# Machine-learning estimates for real and hypothetical materials

ML-HSE06 hybrid DFT predicts that CaCd2NpO6 [R3] (remark: without LO-TO splitting) has a highest Γ-point phonon frequency of 692 cm^-1.
ML-r2SCAN meta-GGA gives the (001) surface plane of LaNi2Ge2 [P4/nmm, No. 129] a surface energy per unit area of 1.49 J/m2.
ML-r2SCAN meta-GGA predicts that Ba3SrOs2O9 [P-3m1, No. 164] (at 300 K) has a κL (isotopically pure) of 2.45 W m-1 K-1.
ML-DFT (PBEsol) gives Lu2Ir3Si5 [Pm, No. 6] an elastic shear modulus of 69 GPa.
ML-PBE0 gives FrNbO3 [R-3] (remark: without LO-TO splitting) a highest Γ-point phonon frequency of 798 cm^-1.
ML-r2SCAN+rVV10 predicts that tetragonal AcOBr(001)/cubic GaAs(111)A, lattice match 2 (remark: this method failed a lab check) has a separation work of 0.40 J/m2.
ML-r2SCAN and r2SCAN+rVV10 gives Ba4PuS6 [R-3c, No. 167] an ε∞ of 5.36.
ML-r2SCAN meta-GGA gives Sc2Cr2O [R-3m, No. 166] a bulk modulus of 99 GPa.
ML-r2SCAN meta-GGA gives crystalline Zr3WN4 in contact with a-HfSiO4 (remark: a learned potential made the glass; this method failed a lab check) an effective metal work function of 4.60 eV.
ML-r2SCAN meta-GGA gives RaSiN2 [I-42d, No. 122] (at 300 K) a κL (isotopically pure) of 8.0 W m-1 K-1.
ML-r2SCAN+rVV10 gives a Hf(0001) coating on AlF3(01−12) (remark: this method failed a lab check) an ideal work of separation (W_sep) of 1.25 J/m2.
ML-r2SCAN+rVV10 predicts that the (010) surface plane of Sr6Bi3Pd [Cmc2_1, No. 36] has a work function of 2.69 eV.
ML-r2SCAN meta-GGA predicts that a single niobium impurity atom in omega-Hf has a ΔH_sol (elemental solute reference) of 0.62 eV.
ML-r2SCAN+rVV10 gives trigonal CaMg2Sb2(10-11)/orthorhombic BaTiO3(100) (remark: this method failed a lab check) a separation work of 1.15 J/m2.
ML-r2SCAN meta-GGA predicts that the (110) surface plane of CrSnO3 [C2/m, No. 12] has an ionization potential (IP) of 4.81 eV.
ML-r2SCAN+rVV10 predicts that PdScAlTe5 [P3m1] has a Drude plasma frequency of 2.10 eV.
ML-r2SCAN+rVV10 gives Hf0.61Al0.26Si0.07Zr0.06O1.314N0.371 glass (remark: a learned potential made the glass) a ΔE_form of -3.08 eV per atom.
ML-HSE06 hybrid DFT gives the (0001) surface plane of Na16SrBe3As2P6 [R-3m, No. 166] (from the bulk band edges) an ionization potential (IP) of 3.04 eV.
ML-r2SCAN with HSE06 band edges predicts that the point defect Li_Cd in AgCd2AlO4 [I-42m, No. 121] (remark: further charges may be stable) has an ε(0/−) − Ev of 0.87 eV.
ML-r2SCAN meta-GGA predicts that Zn3Ir in contact with a-SiO2 (remark: a learned potential made the glass) has a work per unit area to separate the interface without relaxation of 0.37 J/m2.
ML-RPBE predicts that the (112) surface plane of Y3HfIr4 [P4/mmm, No. 123] has a Cl adsorption energy (RPBE) of -2.14 eV.
ML-r2SCAN meta-GGA predicts that 66SiO2–34SrO glass (mol%) (remark: a learned potential made the glass) has a static relative permittivity of 7.38.
ML-r2SCAN meta-GGA predicts that the neutral point defect V_O in Cd2Sb2O7 [P2_1, No. 4] (O-rich) has a defect formation energy of 2.93 eV.
ML-r2SCAN meta-GGA gives YScCu2O5 [P2_1/c, No. 14] (remark: without LO-TO splitting) a highest Γ-point phonon frequency of 656 cm^-1.